Estimated by a model fitted to DFT

Crystal; Method; Work per unit area to separate the interface into two free surfaces [J/m²]
Sr2ZnN2(001)/SmSF(001) stack; ML-r²SCAN+rVV10; 1.05